Q: What does ML-r2SCAN give for SrB3 (No. 166)?
A: The absorptive part of the interband relative permittivity at 0.5 eV is 17.4.

Task: estimate the ML-r2SCAN result for CaHfTaRh2 (I-4m2).
Answer: absorptive part of the interband relative permittivity at 0.5 eV 53

Task: estimate the ML-r2SCAN result for Pd8Te (No. 139).
Answer: absorptive part of the interband relative permittivity at 0.5 eV 116

Task: estimate the ML-r2SCAN result for Sc2P3 (No. 166).
Answer: absorptive part of the interband relative permittivity at 0.5 eV 22.1

Task: estimate the ML-r2SCAN result for PdSm2LaPt (No. 123).
Answer: absorptive part of the interband relative permittivity at 0.5 eV 62

Task: estimate the ML-r2SCAN result for SrAu5Ga (No. 119).
Answer: absorptive part of the interband relative permittivity at 0.5 eV 61

Task: estimate the ML-r2SCAN result for AlGa6Sn2Pd3 (No. 44).
Answer: absorptive part of the interband relative permittivity at 0.5 eV 96

Task: estimate the ML-r2SCAN result for Au4HgSb12 (No. 204).
Answer: absorptive part of the interband relative permittivity at 0.5 eV 84

Task: estimate the ML-r2SCAN+rVV10 result for Nb2PdTe6 (P-31m).
Answer: absorptive part of the interband relative permittivity at 0.5 eV 34.0

Q: What does ML-r2SCAN give for NbMn2Pt (No. 123)?
A: The absorptive part of the interband relative permittivity at 0.5 eV is 32.3.

Q: What does ML-r2SCAN give for CuScIn3 (No. 63)?
A: The absorptive part of the interband relative permittivity at 0.5 eV is 58.

Q: What does ML-r2SCAN give for Sc6As3P2Se (No. 12)?
A: The absorptive part of the interband relative permittivity at 0.5 eV is 1.19.

Task: estimate the ML-r2SCAN result for Ca6Dy2Ni13Sn3Sb9As2 (No. 115).
Answer: absorptive part of the interband relative permittivity at 0.5 eV 61

Q: What does ML-r2SCAN give for La8Sb2Ge (R32)?
A: The absorptive part of the interband relative permittivity at 0.5 eV is 83.

Task: estimate the ML-r2SCAN result for Zn8BiP2 (No. 12).
Answer: absorptive part of the interband relative permittivity at 0.5 eV 36.4

Q: What does ML-r2SCAN+rVV10 give for Sn7Te10 (No. 166)?
A: The absorptive part of the interband relative permittivity at 0.5 eV is 46.

Task: estimate the ML-r2SCAN result for La4Zr35Al8Ni (No. 10).
Answer: absorptive part of the interband relative permittivity at 0.5 eV 104

Q: What does ML-r2SCAN give for Fe3IrPd2 (No. 65)?
A: The absorptive part of the interband relative permittivity at 0.5 eV is 52.

Task: estimate the ML-r2SCAN result for Sc5Ni4Mn (No. 123).
Answer: absorptive part of the interband relative permittivity at 0.5 eV 57

Task: estimate the ML-r2SCAN result for TeAu2Zn3 (No. 191).
Answer: absorptive part of the interband relative permittivity at 0.5 eV 41.2

Q: What does ML-r2SCAN give for Ti3Mn7Ga5Ni18Ru3 (No. 10)?
A: The absorptive part of the interband relative permittivity at 0.5 eV is 63.

Q: What does ML-r2SCAN give for TiNb2Tl3Ga3Rh3 (F-43m)?
A: The absorptive part of the interband relative permittivity at 0.5 eV is 25.5.

Task: estimate the ML-r2SCAN result for AgY6S4 (No. 164).
Answer: absorptive part of the interband relative permittivity at 0.5 eV 62

Q: What does ML-r2SCAN give for Sc4Rh3Be (No. 123)?
A: The absorptive part of the interband relative permittivity at 0.5 eV is 75.

Task: estimate the ML-r2SCAN result for PtInRu (No. 62).
Answer: absorptive part of the interband relative permittivity at 0.5 eV 70

Q: What does ML-r2SCAN+rVV10 give for ScSnS3 (No. 36)?
A: The absorptive part of the interband relative permittivity at 0.5 eV is 1.46.

Q: What does ML-r2SCAN give for Co15SiMoC (No. 123)?
A: The absorptive part of the interband relative permittivity at 0.5 eV is 90.

Q: What does ML-r2SCAN give for Sr3Mg2In4 (No. 12)?
A: The absorptive part of the interband relative permittivity at 0.5 eV is 36.1.

Q: What does ML-r2SCAN give for La2Tc5InGe2 (No. 127)?
A: The absorptive part of the interband relative permittivity at 0.5 eV is 56.

Q: What does ML-r2SCAN give for HoNiAl4 (No. 63)?
A: The absorptive part of the interband relative permittivity at 0.5 eV is 59.

Q: What does ML-r2SCAN give for Y2CoNiSi2 (No. 115)?
A: The absorptive part of the interband relative permittivity at 0.5 eV is 42.3.

Q: What does ML-r2SCAN give for BaCaPd2Zn (Imm2)?
A: The absorptive part of the interband relative permittivity at 0.5 eV is 45.3.